Calculated results with some random noise added

compound; symmetry; case; theory; remark; result
cubic GaAs; -; N–Se defect pair (N_As–Se_As); approximate HSE06; -; pairing energy (N_As[0] + Se_As[+] -> (N_As–Se_As)[+], isolated defects minus complex) -0.09 eV
sapphire (Al2O3); -; Mg–Cu defect pair (Mg_Al–Cu_i); approximate HSE06; Mg_Al–Cu_i can rearrange into a lower defect; pairing energy (Mg_Al[-] + Cu_i[2+] -> (Mg_Al–Cu_i)[+], isolated defects minus complex) 0.7 eV
HfO2; Pca21; interstitial O next to interstitial O; approximate HSE06; -; pairing energy (O_i[2-] + O_i[0] -> (O_i–O_i)[2-], isolated defects minus complex) 0.52 eV
cubic BN; -; C–Mg defect pair (C_N–Mg_B); approximate HSE06; -; pairing energy (Fermi energy at mid-gap, isolated defects minus complex) -0.91 eV